# Predictions of a model fitted to DFT for real and hypothetical materials

ML-DFT (r2SCAN) run on InNbO5Sr (C2/c, no. 15) finished: hole effective mass mp* = 3.19 m_0
ML-HSE06 on a learned potential's paths run on Cs2Ge2S5 (C2/c, no. 15), V_Ge migration, ion charge: 1, path: the easiest finished: activation barrier for hopping = 0.90 eV
ML-DFT (r2SCAN) run on S5Sn (223) (Cmmm, no. 65) finished: WF = 5.50 eV
ML-DFT (r2SCAN) run on Cd2Cu2MgSi2Te8 (P-4, no. 81), temperature: 300 finished: isotopically pure average lattice thermal conductivity at 300 K (r2SCAN, BTE) = 3.04 W/(m·K)
ML-r²SCAN+rVV10 with HSE06 band edges run on cubic CdTe(110)/chalcopyrite CaGeN2(110), coincidence cell 2 finished: Ev(CdTe) - Ev(CaGeN2) = 0.63 eV
an ML model of a learned potential run on amorphous Si69Mg17Sr14 oxide finished: mass density ρm = 2.69 g cm⁻³
ML-DFT (r2SCAN) run on largely disordered Al3Pb gate on amorphous ZrO2 (remark: a learned potential made the glass; this method failed a lab check) finished: eWF = 3.64 eV
ML-r²SCAN+rVV10 with HSE06 band edges run on F-43m AlP(110) on P-4m2 InGaSb2(001) [zincblende (100)] finished: Ev(AlP) - Ev(InGaSb2) = -1.54 eV
ML-DFT (r2SCAN) run on Al2Ir2ScSr (10-10) (P-3m1, no. 164) finished: surface energy γ = 1.40 J/m2
ML-DFT (r2SCAN) run on C12H32Cl2MgN4O6 (110) (P-1, no. 2) finished: surface energy γ = 0.11 J/m2
ML-DFT (r2SCAN) run on amorphous Se87La13 oxide (remark: a learned potential made the glass) finished: estimated energy gap including band tails = 3.12 eV
ML-DFT (r2SCAN) run on Hf4NNi (100) (P4/mcc, no. 124) finished: surface energy γ = 2.22 J/m2